K2(CO2)(CO3) (C2)
functional: ML-DFT-r2SCAN
bulk elastic modulus: 25.2 GPa

Ti6RhB2 (P-62m, No. 189)
functional: ML-DFT-r2SCAN
bare plasma frequency ωpl: 2.74 eV

Cu3PtSn4(012) (P21/m, No. 11)
functional: ML-RPBE
ΔE_N (RPBE): 1.49 eV

KNi2 (Fd-3m, No. 227)
functional: ML-DFT-r2SCAN
bulk elastic modulus: 68 GPa

MgY/GaAs(110)
functional: ML-DFT-r2SCAN
interfacial energy σ: -2.01 J/m²

Sc(0001)–monolayer arsenene interface
functional: ML-r2SCAN+rVV10
rigid work of separation: 4.70 J/m²

a-H55W45 (1.716 g/cc)
functional: ML-r2SCAN+rVV10
remark: a learned potential made the glass
Young modulus: 136 GPa

La3Ag2Zn2Si4 (Immm, No. 71)
functional: ML-DFT-r2SCAN
electrical resistivity at 300 K: 55 micro-ohm cm

Cd3SeS2 (Fdd2, No. 43), nitrogen-on-sulfur substitution, under the most favorable growth conditions for the defect
functional: ML-r2SCAN+rVV10 with HSE06 band edges
remark: further charges may be stable
formation energy with the Fermi level at midgap: 2.96 eV

WRuS4(0001) (R-3m, No. 166)
functional: ML-r2SCAN+rVV10
E_vac − E_VBM: 5.64 eV

Y2GaSi2(031) (Immm, No. 71)
functional: ML-DFT-r2SCAN
adsorption energy E_ads of H at the r2SCAN level: -0.39 eV

TlCu5O3 (P-3m1, No. 164)
functional: ML-r2SCAN+U
estimated energy gap: 1.12 eV